Estimated by a model fitted to DFT

crystal, functional, remark, result
Pnma Ru2Si(001) on Pa-3 CoS2(100), ML-predicted r2SCAN+rVV10, -, separation work 2.58 J/m²
tetragonal HfH2(112) on trigonal Ta2C(0001), ML-predicted r2SCAN+rVV10, -, separation work 2.91 J/m²
cubic InSb(110) on skutterudite CoSb3(110), ML-predicted r2SCAN+rVV10, -, separation work 1.23 J/m²
R3m ZrCl2(0001) on R-3c InF3(0001), ML-predicted r2SCAN+rVV10, -, separation work 0.34 J/m²
cubic HfW2(111) on palmierite-type Sr3V2O8(0001), ML-predicted r2SCAN+rVV10, this method failed a lab check: work of separation, separation work 1.98 J/m²
CsCl-type TlCl(110) on orthorhombic Sc2S3(001), ML-predicted r2SCAN+rVV10, -, separation work 0.88 J/m²
SiC(110) [F-43m] on C-type Gd2O3(110), ML-predicted r2SCAN+rVV10, -, separation work 1.84 J/m²
P63/mmc Hf(10-11) on Cmc21 K2S3(110), ML-predicted r2SCAN+rVV10, this method failed a lab check: work of separation, separation work 2.77 J/m²
CuPd(110) on Ta-ended TaB2(0001) (aluminium diboride structure), ML-predicted r2SCAN+rVV10, "this method has passed no lab check, and failed one on pairs that react", ideal work of separation (W_sep) 4.85 J/m²
orthorhombic Ag3PSe4(010) on tetragonal BaS3(100), ML-predicted r2SCAN+rVV10, -, separation work 0.62 J/m²
B2 TbMg(110) on monoclinic Ba2ZnO3(001), ML-predicted r2SCAN+rVV10, this method failed a lab check: work of separation, separation work 1.17 J/m²
hexagonal NiSb(0001) on hexagonal SrPd5(10-10), ML-predicted r2SCAN+rVV10, -, separation work 3.56 J/m²
AlB2-type YSi2(11-20) on cubic LaSn3(111), ML-predicted r2SCAN+rVV10, -, separation work 1.27 J/m²
hexagonal MoS2(0001) on rhombohedral ZnPtF6(01-12), ML-predicted r2SCAN+rVV10, -, separation work 0.22 J/m²
α-Ta(100) on trigonal PtSe2(0001), ML-predicted r2SCAN+rVV10, -, separation work 2.77 J/m²
orthorhombic W2C(101) on cubic Mo3Ge(111), ML-predicted r2SCAN+rVV10, -, separation work 5.19 J/m²
tetragonal V8N(110) on orthorhombic NiSi(111), ML-predicted r2SCAN+rVV10, -, separation work 4.84 J/m²
hexagonal Tc(0001) on hexagonal Ti(0001), ML-predicted r2SCAN+rVV10, -, separation work 5.37 J/m²
P213 ZrOS(110) on Fm-3m MgSe(100), ML-predicted r2SCAN+rVV10, -, separation work 0.69 J/m²
Fm-3m Pt(110) on Pm-3m ZrRu(110), ML-predicted r2SCAN+rVV10, -, separation work 4.94 J/m²
hexagonal LaCu2(10-11) on hexagonal BaAg5(11-21), ML-predicted r2SCAN+rVV10, -, separation work 1.76 J/m²
I-43m Pd16S7(110) on Im-3m V(110), ML-predicted r2SCAN+rVV10, -, separation work 4.62 J/m²
wurtz-stannite Cu2HgSiS4(110) on orthorhombic RuSb2(010), ML-predicted r2SCAN+rVV10, -, separation work 0.72 J/m²
R-3m RbLuS2(0001) on P-3m1 Pd3P2S8(0001), ML-predicted r2SCAN+rVV10, -, separation work 0.41 J/m²
B2 YAg(110) on cubic MgPd(110), ML-predicted r2SCAN+rVV10, -, separation work 2.27 J/m²
hexagonal Ho(0001) on trigonal Ni2In3(01-11), ML-predicted r2SCAN+rVV10, -, separation work 2.71 J/m²
bcc Li(110) on trigonal Ti3O(10-10), ML-predicted r2SCAN+rVV10, -, separation work 1.79 J/m²
enargite Cu3AsS4(010) on rhombohedral RbTbSe2(0001), ML-predicted r2SCAN+rVV10, -, separation work 0.3 J/m²
cubic Fe(110) on AlB2-type YSi2(10-10), ML-predicted r2SCAN+rVV10, -, separation work 3.43 J/m²
pyrite-type CuS2(100) on tetragonal Sn(110), ML-predicted r2SCAN+rVV10, -, separation work 0.74 J/m²
β-Mn-type Mo3Al2C(110) on orthorhombic antiperovskite Sr3SiO(001), ML-predicted r2SCAN+rVV10, this method failed a lab check: work of separation, separation work 1.98 J/m²
Nb(110)–Mo-terminated Mo3Si(110) interface, ML-predicted r2SCAN+rVV10, "this method has passed no lab check, and failed one on pairs that react", ideal work of separation (W_sep) 4.67 J/m²